According to ML-r2SCAN+rVV10, amorphous Zn75Co25 oxide (remark: a learned potential made the glass) has a density ρ of 5.53 g cm⁻³. At the ML-r2SCAN+rVV10 level, amorphous Sb69Bi16Se15 (remark: a learned potential made the glass) shows a density ρ of 6.37 g cm⁻³. According to ML-r²SCAN, Ni$_{61}$Y$_{34}$Pb$_5$ glass (remark: a learned potential made the glass) has a density ρ of 7.16 g cm⁻³. At the ML-r2SCAN+rVV10 level, amorphous Y79Ca14La7 oxide (remark: a learned potential made the glass) shows a density ρ of 4.88 g cm⁻³. At the ML-r²SCAN level, Ni$_{56}$Fe$_{29}$Zr$_6$B$_9$ glass (remark: a learned potential made the glass) shows a density ρ of 8.17 g cm⁻³. At the ML-r2SCAN+rVV10 level, La$_{0.61}$Hf$_{0.39}$O$_{1.547}$N$_{0.099}$ glass (remark: a learned potential made the glass) shows a density ρ of 7.38 g cm⁻³. At the ML-r2SCAN+rVV10 level, amorphous Sb33Ge6Se61 (remark: a learned potential made the glass) shows a density ρ of 5.02 g cm⁻³. At the ML-r2SCAN+rVV10 level, Si$_{0.39}$Al$_{0.38}$B$_{0.13}$Zr$_{0.1}$O$_{1.004}$N$_{0.494}$ glass (remark: a learned potential made the glass) shows a density ρ of 3.08 g cm⁻³.